Machine-learning estimates, not calculations

At the surrogate hybrid DFT (HSE06) level, magnesium at the silicon position neighboring arsenic at the oxygen position (Mg_Si–As_O) in Si2N2O (Cmc21, no. 36) shows a complex binding energy for As_O′ + Mg_Si′′ → (As_O–Mg_Si)′′′ (energy cost of separating the pair) of -1.54 eV. According to surrogate hybrid DFT (HSE06), F on O's site next to interstitial Be in monoclinic HfO2 (P21/c) has a complex binding energy for F_O^{•} + Be_i^{×} → (F_O–Be_i)^{•} (energy cost of separating the pair) of 0.14 eV. At the estimated hybrid DFT (HSE06) level, sulfur at the oxygen position neighboring magnesium at the aluminum position (S_O–Mg_Al) in α-Al2O3 (R-3c, no. 167) shows a complex binding energy for Mg_Al′ + S_O^{×} → (Mg_Al–S_O)′ (energy cost of separating the pair) of 0.01 eV. According to ML-hybrid DFT (HSE06), a zirconium vacancy neighboring scandium at the hafnium position (V_Zr–Sc_Hf) in ordered Hf0.5Zr0.5O2 (Pc, no. 7) (ordered alloy) has a complex binding energy for Sc_Hf′ + V_Zr′′′′ → (Sc_Hf–V_Zr)′′′′′ (energy cost of separating the pair) of -0.48 eV. According to estimated hybrid DFT (HSE06), the fluorine interstitial neighboring gallium at the zinc position (F_i–Ga_Zn) in ZnO has a complex binding energy for Ga_Zn^{•} + F_i^{×} → (Ga_Zn–F_i)^{•} (energy cost of separating the pair) of 0.06 eV. At the ML-hybrid DFT (HSE06) level, cadmium at the indium position neighboring boron at the indium position (Cd_In–B_In) in InP shows a complex binding energy for neutral pair from neutral constituents (energy cost of separating the pair) of 0.04 eV. At the ML-estimated hybrid DFT (HSE06) level, gallium at the hafnium position neighboring carbon at the oxygen position (Ga_Hf–C_O) in zircon-type HfSiO4 shows a complex binding energy for C_O′′ + Ga_Hf′ → (C_O–Ga_Hf)′′′ (energy cost of separating the pair) of -0.11 eV. According to ML-hybrid DFT (HSE06), the chromium interstitial neighboring indium at the tin position (Cr_i–In_Sn) in cassiterite (SnO2) has a complex binding energy for EF at the VBM (energy cost of separating the pair) of 0.89 eV. According to surrogate hybrid DFT (HSE06), indium at the zirconium position neighboring barium at the zirconium position (In_Zr–Ba_Zr) in baddeleyite (ZrO2) has a complex binding energy for neutral pair from neutral constituents (energy cost of separating the pair) of 1.06 eV. According to ML-predicted hybrid DFT (HSE06), the nitrogen interstitial neighboring gallium at the silicon position (N_i–Ga_Si) in 4H-SiC has a complex binding energy for Ga_Si′ + N_i^{×} → (Ga_Si–N_i)′ (energy cost of separating the pair) of 0.07 eV. According to ML-predicted hybrid DFT (HSE06), As on N's site next to Te on N's site in wurtzite GaN (P63mc) has a complex binding energy for As_N^{×} + Te_N^{•} → (As_N–Te_N)^{•} (energy cost of separating the pair) of 0.07 eV. At the ML-hybrid DFT (HSE06) level, the chlorine interstitial neighboring zirconium at the tungsten position (Cl_i–Zr_W) in 2H-WSe2 (P63/mmc, no. 194) shows a complex binding energy for Zr_W′′ + Cl_i^{•} → (Zr_W–Cl_i)′ (energy cost of separating the pair) of 1.39 eV. According to surrogate hybrid DFT (HSE06), the hydrogen interstitial neighboring manganese at the aluminum position (H_i–Mn_Al) in AlN has a complex binding energy for neutral pair from neutral constituents (energy cost of separating the pair) of 3.09 eV. According to ML-predicted hybrid DFT (HSE06), the vanadium interstitial neighboring antimony on a lattice site in Ge has a complex binding energy for Sb_Ge^{•} + vanadium_i^{×} → (Sb_Ge–vanadium_i)^{•} (energy cost of separating the pair) of 0.16 eV. According to ML-hybrid DFT (HSE06), copper at the gallium position neighboring chlorine at the oxygen position (Cu_Ga–Cl_O) in β-Ga2O3 (C2/m, no. 12) has a complex binding energy for neutral pair from neutral constituents (energy cost of separating the pair) of 3.65 eV. At the ML-hybrid DFT (HSE06) level, lithium at the cerium position neighboring hafnium at the cerium position (Li_Ce–Hf_Ce) in ceria (CeO2) (Fm-3m, no. 225) shows a complex binding energy for neutral pair from neutral constituents (energy cost of separating the pair) of 0.53 eV. At the surrogate hybrid DFT (HSE06) level, the fluorine interstitial neighboring tantalum at the beryllium position (F_i–Ta_Be) in wurtzite BeO shows a complex binding energy for Ta_Be^{••} + F_i′ → (Ta_Be–F_i)^{•} (energy cost of separating the pair) of 2.33 eV. At the estimated hybrid DFT (HSE06) level, a gallium vacancy neighboring chlorine at the phosphorus position (V_Ga–Cl_P) in GaP shows a complex binding energy for Cl_P^{••} + V_Ga′ → (Cl_P–V_Ga)^{•} (energy cost of separating the pair) of 2.16 eV. At the ML-hybrid DFT (HSE06) level, platinum at the germanium position neighboring boron at the germanium position (Pt_Ge–B_Ge) in zincblende Si0.5Ge0.5 (ordered alloy) shows a complex binding energy for neutral pair from neutral constituents (energy cost of separating the pair) of 0.41 eV. According to surrogate hybrid DFT (HSE06), the vanadium interstitial neighboring the copper interstitial in Si has a complex binding energy for Cu_i^{•} + vanadium_i^{×} → (Cu_i–vanadium_i)^{•} (energy cost of separating the pair) of 0.59 eV. According to surrogate hybrid DFT (HSE06), the hydrogen interstitial neighboring boron at the strontium position (H_i–B_Sr) in tetragonal SrTiO3 (I4/mcm, no. 140) has a complex binding energy for B_Sr^{•} + H_i^{•} → (B_Sr–H_i)^{••} (energy cost of separating the pair) of 0.79 eV. According to estimated hybrid DFT (HSE06), strontium at the gallium position neighboring nitrogen at the arsenic position (Sr_Ga–N_As) in GaAs has a complex binding energy for neutral pair from neutral constituents (energy cost of separating the pair) of 0.96 eV. At the surrogate hybrid DFT (HSE06) level, the copper interstitial neighboring boron at the silicon position (Cu_i–B_Si) in alpha-quartz SiO2 (P3221, no. 154) shows a complex binding energy for B_Si′ + Cu_i^{•} → (B_Si–Cu_i)^{×} (energy cost of separating the pair) of 1.67 eV. According to ML-estimated hybrid DFT (HSE06), a germanium vacancy neighboring calcium at the germanium position (V_Ge–Ca_Ge) in rutile GeO2 (P42/mnm, no. 136) has a complex binding energy for Ca_Ge′ + V_Ge^{×} → (Ca_Ge–V_Ge)′ (energy cost of separating the pair) of 2.05 eV.